Estimates, from a fitted model

Columns: ML-estimated room-temperature thermal conductivity [W/(cm K)]; ML-estimated Debye temperature Θ_D [K]; ML-estimated melting point [K]
LiF0.94Cu0.06: 0.057 680 1038
Ru2PbO6: 0.052 310 1293
Nb2PdCl12: 0.0128 170 539
Ti1.007S1.6O0.4: 0.0336 350 1420
Ca3GaSb3: 0.0148 250 1355
YTaF8: 0.0185 320 843
PdBr: 0.081 160 759
Pd12As5: 0.100 210 1178
SbI5: 0.00486 99 424
PrGaTeO6: 0.054 450 1798
Zn(SbF6)2: 0.0193 270 598
cubic NaLaZr2O6 [#221]: 0.0284 530 2433
boron selenide: 0.087 200 762
Mo0.056Ta1.064Rh0.98Sb0.9: 0.0321 240 1764
Sr2.88Zn0.0846Mg0.0054Mn0.03Al2Si3O12: 0.0440 650 1902
ReBr4N: 0.0137 120 474
Sc0.82Yb0.18BO3: 0.084 620 1963
ZrS1.85Se0.15: 0.0482 270 1563
NaSbCrO5 [P21/c]: 0.0422 490 1438
ZnSn0.2Si0.8As2: 0.063 330 1244
HoSbPd: 0.0268 270 1783
Li0.01Cu1.79S: 0.0188 270 1244
KGdS8Mo2: 0.0160 210 1150
SrLaPbSe3F: 0.0088 210 1499